Estimates from a network trained on simulations (not simulated directly):

| compound | symmetry | case | method | remark | result |
|---|---|---|---|---|---|
| Cu2GaAlO5 | P-1 | - | ML-r2SCAN+U | - | predicted band-gap energy 1.61 eV |
| K2GeO2S | C2/c | - | ML-hybrid DFT (HSE06) | - | predicted band-gap energy 4.24 eV |
| Zn₂Si₂PAs₃(101) surface | C2, No. 5 | - | ML-r2SCAN+rVV10 | - | surface energy γ 0.98 J/m^2 |
| SbBi gate on a-HfSiO₄, with 2 interfacial O atoms per nm² | - | - | ML-DFT (r2SCAN) | a learned potential made the glass | ideal work of separation with unrelaxed surfaces 0.92 J/m^2 |
| Sr₁₆Pd₁₅O₄₈ | P1̄, No. 2 | point defect V(O)×, oxygen-rich environment | ML-DFT (r2SCAN) | - | energy of formation 0.28 eV |
| Pm-3m RbMnF3(100) on Pmn21 Te2SO7(010) | - | - | ML-r2SCAN+rVV10 with HSE06 band edges | - | valence band lineup (RbMnF₃ measured from Te₂SO₇) 2.80 eV |
| Sc(OH)I₂·5H₂O | P1̄, No. 2 | - | ML-DFT (r2SCAN) | - | direction-averaged phonon thermal conductivity of the isotopically pure crystal at 300 K from the Boltzmann transport equation with r2SCAN 1.16 W/m·K |
| Pt(111) deposited on X1 oxyorthosilicate-type La₂SiO₅(1̄01) | - | - | ML-r2SCAN+rVV10 | this method failed a lab check | reversible work per unit area to separate the interface into two free surfaces 1.14 J/m^2 |
| V₂PoO₆ | Pbcn, No. 60 | - | ML-r2SCANh | - | high-frequency dielectric constant 6.72 |
| KRbYMn4AsO12 | Pc | - | ML-r2SCAN+U | - | hole eff. mass 4.6 m0 |
| Th₃Ti₄Se₇O₄ | Ibam, No. 72 | - | ML-r2SCAN+rVV10 | - | formation energy from the elements -2.44 eV per atom |
| TaS₂/ML MoTe₂ | - | - | ML-r2SCAN+rVV10 with HSE06 band edges | this method failed a lab check | ΦBn 1.43 eV |